Rough figures, taken from calculations and perturbed at random

With approximate HSE06, we obtain for the O_N-V_Ga pair in wurtzite GaN a transition level for 0/-1 relative to the VBM of 1.53 eV.